Surrogate-model predictions

Crystal	Space group	Case	Method	Remark	Triple acceptor level (-3/-2) above Ev [eV]
monoclinic HfO2	P21/c	complex formed by an In dopant on a Hf site and an Ag dopant on a Hf site	ML-predicted HSE06	shallow levels aren't counted	2.11